Hf4Se (space group I-42d) was studied in ML-DFT-HSE06, where its predicted band gap equals 0.00 eV.
Hf2N7Sc6 (space group P4_332) was studied in ML-DFT-r2SCAN, where its bulk modulus equals 202 GPa.